At the ML-r²SCAN+U level, tetragonal MnGe2O4 (I41/a, #88) shows a hole mass of 5.6 m_0.
At the ML-r²SCAN level, the (001) surface of Hf2O(AsO4)2 (C2/m) (from the bulk band edges) shows an E_vac − E_VBM of 6.95 eV.